# Predictions of a model fitted to DFT for materials that may not exist

formula & space group & method & highest polar longitudinal frequency [cm-1] \\
\hline
KHf$_2$(PO$_4$)$_3$ & #167 & ML-r2SCAN meta-GGA & 1242 \\
TaIrSn & P42/m & ML-r2SCAN meta-GGA & 231 \\
Hf$_2$Sc$_3$Al$_3$O$_{13}$ & #64 & ML-r2SCAN meta-GGA & 899 \\
NaIO$_3$ & #160 & ML-r2SCAN meta-GGA & 832 \\
SrCaSe$_2$ & #25 & ML-r2SCAN+rVV10 and r2SCAN & 245 \\
NaV2O4 & P21/m & ML-r2SCAN+U and HSE06 & 755 \\
Ba2Ho(GaO3)2F & P21/m & ML-r2SCAN meta-GGA & 786 \\
LuAl4ZnCuS9 & P21 & ML-r2SCAN meta-GGA & 531 \\
Ba$_3$Ni$_2$Al$_2$F$_{16}$ & #4 & ML-r2SCAN and HSE06 & 701 \\
MgSc2AlCrHgS8 & P-1 & ML-r2SCAN and PBEsol+U & 457 \\
Rb$_4$CdCl$_6$ & #4 & ML-r2SCAN and r2SCAN+rVV10 & 237 \\
Lu$_2$TiIn$_2$FeO$_9$ & #146 & ML-r2SCAN+U and HSE06 & 685 \\